Q: What does ML-HSE give for MgBa2AsN (space group P4/mmm)?
A: The predicted band gap Eg is 0.00 eV.

Task: estimate the ML-r2SCAN+rVV10 result for amorphous Si56Ba28S16 (remark: a learned potential made the glass).
Answer: formation energy per atom -0.71 eV/atom

Q: What does ML-r2SCAN with HSE06 band edges give for Li on Mg's site in BiMgVO5 (space group P21/c) (in the growth that favours it most) (remark: further charges may be stable)?
A: The defect formation energy at mid-gap is 0.48 eV.

Task: estimate the ML-r2SCAN+rVV10 result for Zn6Mg2B2S11 (space group P21) (at 300 kelvin).
Answer: monoisotopic lattice thermal conductivity 7.2 W/m-K

Task: estimate the ML-r2SCAN with HSE06 band edges result for H in an interstitial position (H_i) in fischesserite (AuAg3Se2) (remark: further charges may be stable).
Answer: (1+/0) defect level above the top of the valence band 0.88 eV

Q: What does ML-r²SCAN give for Tc in Ti at 800 K?
A: The GB segregation free energy is -0.44 eV.

Task: estimate the ML-r2SCAN+rVV10 with HSE06 band edges result for a film of Fdd2 Y3Ge5(001) on P-3m1 Mg3Sb2(01-11), fit 2 (remark: this method failed a lab check).
Answer: n-type barrier height 0.41 eV

Task: estimate the ML-r2SCAN with HSE06 band edges result for N on O's site in Sr2Al6O11 (space group Pnnm) (in the growth that favours it most) (remark: further charges may be stable).
Answer: defect formation energy at mid-gap 1.56 eV

Q: What does ML-r²SCAN give for the V3Mn/ZrO2 interface (remark: a learned potential made the glass)?
A: The unrelaxed work of adhesion is 3.65 J/m^2.

Q: What does ML-r2SCAN+U give for Tl(SeO4)F (space group P-1) (at 300 K)?
A: The monoisotopic lattice thermal conductivity is 1.19 W/m-K.

Q: What does ML-r²SCAN give for a dilute Zn impurity in Al (space group P63/mmc)?
A: The ΔH_sol (elemental solute reference) is 0.27 eV.

Task: estimate the ML-r2SCAN with HSE06 band edges result for Mg replacing Ra (Mg_Ra) in Y2Ra2Si6N11 (space group P-1) (remark: further charges may be stable).
Answer: (0/1-) defect level above the top of the valence band 2.18 eV

Task: estimate the ML-r2SCAN+U+rVV10 result for the (111) surface plane of CuGeO3 (space group C2/m).
Answer: ionization potential (IP) 7.07 eV

Q: What does ML-HSE06 + spin-orbit coupling give for GaAs0.5Sb0.5/ZnS0.5Se0.4375Te0.0625 on InP(001) (remark: this method failed a lab check)?
A: The conduction band offset ΔEc (positive if lower in GaAs0.5Sb0.5) is 0.08 eV.

Task: estimate the ML-r2SCAN+rVV10 with HSE06 band edges result for R-3c Fe2O3(01-12)/C2/m GaTe(20-1).
Answer: valence band offset ΔEv (positive if lower in GaTe) -1.49 eV

Task: estimate the ML-r²SCAN result for Ca4MnCr (space group Cmmm).
Answer: formation energy per atom 0.13 eV/atom

Task: estimate the ML-RPBE result for the (0001) surface plane of Mn12LaC6 (space group R-3m).
Answer: E_ads(H) from RPBE -0.68 eV

Task: estimate the ML-r2SCAN+rVV10 result for PaSr2Tl3Se6 (space group C2/m).
Answer: effective mass of holes 0.65 m0

Q: What does ML-r²SCAN give for Ca3Mg3Si4Sn2 (space group R3)?
A: The formation energy per atom is -0.38 eV/atom.

Q: What does ML-r2SCAN+rVV10 give for Cs2PtSeS (space group Pbam)?
A: The effective mass of holes is 1.30 m0.

Q: What does ML-r²SCAN give for Cu7Re (space group Cm)?
A: The predicted band gap Eg is 0.00 eV.

Q: What does ML-HSE give for Zr3La2Na2O10 (space group I4/mmm)?
A: The high-frequency dielectric constant ε∞ is 3.75.

Q: What does ML-r²SCAN give for Ca28La8AlZnPd23 (space group P4/n)?
A: The intraband plasma frequency is 2.09 eV.

Task: estimate the ML-HSE06 + spin-orbit coupling result for InAs0.875P0.125/In0.125Ga0.875Sb on InP(001) (remark: this method failed a lab check).
Answer: valence band offset ΔEv (positive if lower in In0.125Ga0.875Sb) -0.82 eV

Task: estimate the ML-r²SCAN result for IrWZnBa3O9 (space group P-3m1).
Answer: formation energy per atom -2.38 eV/atom

Task: estimate the ML-r2SCAN+U result for InSc2Au2AgO6 (space group C2/m).
Answer: formation energy per atom -2.11 eV/atom

Task: estimate the ML-r²SCAN result for LaRu2Ga2Sn (space group P-3m1).
Answer: predicted band gap Eg 0.00 eV

Q: What does ML-r2SCAN with HSE06 band edges give for a Zr vacancy (V_Zr) in Zr4Y2O11 (space group C2/c) (at the allowed chemical potentials that minimize its formation energy) (remark: further charges may be stable)?
A: The defect formation energy at mid-gap is 2.75 eV.

Task: estimate the ML-r2SCAN with HSE06's shift result for Y0.59Hf0.41O1.06N0.43 glass (remark: a learned potential made the glass; this method failed a lab check).
Answer: predicted E_Tauc 3.61 eV

Q: What does ML-HSE give for Nb2Rb6PoSeS6 (space group P-1)?
A: The predicted band gap Eg is 2.40 eV.

Task: estimate the ML-r²SCAN result for Zn/Ba site exchange in Zn4Ba (space group I4/mmm) (charge: 0).
Answer: total energy change on exchanging the positions of two nearby atoms 3.23 eV

Q: What does ML-r2SCAN+rVV10 give for an Ir(100) contact to monolayer MoSi2N4?
A: The rigid work of separation is 0.54 J/m^2.